Learned estimates of DFT results:

amorphous Ni48N42P10 by ML-DFT-r2SCAN (remark: a learned potential made the glass) → formation energy per atom 0.06 eV atom⁻¹
amorphous Ni64Ti17Lu19 by ML-DFT-r2SCAN (remark: a learned potential made the glass) → formation energy per atom -0.33 eV atom⁻¹
amorphous Ge23Sn9Se35Te33 by ML-r²SCAN+rVV10 (remark: a learned potential made the glass) → formation energy per atom -0.11 eV atom⁻¹
Cu-P glass (22 at.% P, balance Cu) by ML-DFT-r2SCAN (remark: a learned potential made the glass) → formation energy per atom 0.01 eV atom⁻¹
amorphous Y-Al-O (cation ratio Y:Al = 62:38) by ML-r²SCAN+rVV10 (remark: a learned potential made the glass) → formation energy per atom -3.62 eV atom⁻¹
Al-Fe-Pt glass (38 at.% Fe and 7 at.% Pt, balance Al) by ML-DFT-r2SCAN (remark: a learned potential made the glass) → formation energy per atom -0.15 eV atom⁻¹
amorphous hafnium lanthanum silicon barium oxide (Hf<sub>0.62</sub>La<sub>0.21</sub>Si<sub>0.09</sub>Ba<sub>0.08</sub>O<sub>1.815</sub>) by ML-r²SCAN+rVV10 (remark: a learned potential made the glass) → formation energy per atom -3.66 eV atom⁻¹
amorphous Ta81La16Ti3 oxide by ML-r²SCAN+rVV10 (remark: a learned potential made the glass) → formation energy per atom -3.17 eV atom⁻¹
amorphous S-Nb (26 at.% Nb, balance S) by ML-r²SCAN+rVV10 (remark: a learned potential made the glass) → formation energy per atom -0.65 eV atom⁻¹
amorphous B<sub>0.546</sub>N<sub>0.454</sub>:H (3 at.% H, 2.609 g/cm3) by ML-r²SCAN+rVV10 (remark: a learned potential made the glass) → formation energy per atom -0.81 eV atom⁻¹
amorphous Nb16S65Te19 by ML-r²SCAN+rVV10 (remark: a learned potential made the glass) → formation energy per atom -0.28 eV atom⁻¹
amorphous silicon tantalum lanthanum oxide (Si<sub>0.36</sub>Ta<sub>0.34</sub>La<sub>0.3</sub>O<sub>2.02</sub>) by ML-r²SCAN+rVV10 (remark: a learned potential made the glass) → formation energy per atom -3.25 eV atom⁻¹
amorphous Te-Ga-Si-Ag (30 at.% Ga, 17 at.% Si and 3 at.% Ag, balance Te) by ML-r²SCAN+rVV10 (remark: a learned potential made the glass) → formation energy per atom -0.12 eV atom⁻¹
amorphous tin indium zinc gallium oxide (Sn<sub>0.38</sub>In<sub>0.25</sub>Zn<sub>0.19</sub>Ga<sub>0.18</sub>O<sub>1.595</sub>) by ML-r²SCAN+rVV10 (remark: a learned potential made the glass) → formation energy per atom -1.78 eV atom⁻¹
amorphous Ta54Ti27Ge15Cr4 oxide by ML-r²SCAN+rVV10 (remark: a learned potential made the glass) → formation energy per atom -2.89 eV atom⁻¹
amorphous barium aluminum oxide (Ba<sub>0.68</sub>Al<sub>0.32</sub>O<sub>1.16</sub>) by ML-r²SCAN+rVV10 (remark: a learned potential made the glass) → formation energy per atom -3.10 eV atom⁻¹
amorphous Ca80W16La4 by ML-DFT-r2SCAN (remark: a learned potential made the glass) → formation energy per atom 0.23 eV atom⁻¹
amorphous As28Si13Te48S11 by ML-r²SCAN+rVV10 (remark: a learned potential made the glass) → formation energy per atom -0.01 eV atom⁻¹
amorphous Se-Al-Bi (29 at.% Al and 26 at.% Bi, balance Se) by ML-r²SCAN+rVV10 (remark: a learned potential made the glass) → formation energy per atom -0.60 eV atom⁻¹
amorphous S-Se-In (28 at.% Se and 26 at.% In, balance S) by ML-r²SCAN+rVV10 (remark: a learned potential made the glass) → formation energy per atom -0.38 eV atom⁻¹
amorphous In70Ca23Ga7 oxide by ML-r²SCAN+rVV10 (remark: a learned potential made the glass) → formation energy per atom -2.06 eV atom⁻¹
amorphous boron silicon hafnium oxide (B<sub>0.56</sub>Si<sub>0.25</sub>Hf<sub>0.19</sub>O<sub>1.72</sub>) by ML-r²SCAN+rVV10 (remark: a learned potential made the glass) → formation energy per atom -2.87 eV atom⁻¹
amorphous Ge33Sb21S37Ta9 by ML-r²SCAN+rVV10 (remark: a learned potential made the glass) → formation energy per atom -0.19 eV atom⁻¹
amorphous Si<sub>0.232</sub>C<sub>0.159</sub>N<sub>0.609</sub>:H (31 at.% H, 2.621 g/cm3) by ML-r²SCAN+rVV10 (remark: a learned potential made the glass) → formation energy per atom -0.65 eV atom⁻¹